Surrogate-model predictions

compound & method & remark & work of interfacial separation [J m⁻²] \\
\hline
Pm-3m ScAl3(111) on P4/mbm Nb3Si2(100) & surrogate r2SCAN+rVV10 & - & 3.1 \\
Fm-3m Pd(110) on Cmcm VB(010) & surrogate r2SCAN+rVV10 & - & 4.7 \\
P63/mmc Ta4AlC3(0001) on Ccce AuSn4(010) & surrogate r2SCAN+rVV10 & - & 3 \\
Pnma Cr3C2(100) on F-43m GaAs(100) & surrogate r2SCAN+rVV10 & this method failed a lab check: work of separation & 2.9 \\